ML estimates for materials that may not exist

With ML-r²SCAN, we obtain for CaNiGaSb (Amm2) a R at λ = 450 nm of 45.5 %.
Calculations on Al₃ZnFeNi (Pmma) with ML-r²SCAN yield a Debye-averaged speed of sound of 4.05 km/s.
With ML-r²SCAN, we obtain for ScPt₂ZnGa₂ (P-3m1) an ε2^inter(5 eV) of 8.15.
With ML-r2SCAN+rVV10, we obtain for Sr₂Li₃Ca₂CuAs₄ (P-6m2) (absolute temperature 300 K) a median relaxation time τ of the heat carriers of 7.6 ps.
With ML-r²SCAN, we obtain for Ag₂YZn₃Sn₄ (P-4m2) a T_lum (film thickness 10 nm) of 16.2 %.
With ML-r2SCAN+rVV10, we obtain for Ba₆Bi₂SiSb (P2₁/c) a second-order elastic constant C66 of 12.0 GPa.
With ML-r2SCAN + SOC, we obtain for AsP₄O₁₂ (P-1) a linear-in-k valence-band spin-splitting parameter of 0.0000 eV Å.
Calculations on KNaHfS₃ (C2/m) with ML-r2SCAN+U and HSE06 yield an ionic permittivity of 8.7.
With ML-r2SCAN+rVV10, we obtain for Zn₂Ga₁₀Si₂BiSb₇P₆ (P-1) a cohesive energy of 3.33 eV/atom.
With ML-r²SCAN, we obtain for Mg₅In₆Ni₂Rh₁₁ (Cmce) an elastic modulus of 183 GPa.
With ML-r2SCAN+U, we obtain for CaLaMnTaO6 (Pc) (at 300 K) a four-phonon scattering as a percentage of all scattering of heat-carrying phonons of 7.4.
Calculations on MgZrSe (Amm2) with ML-r²SCAN yield a hyperbolic bandwidth of 0.011 eV.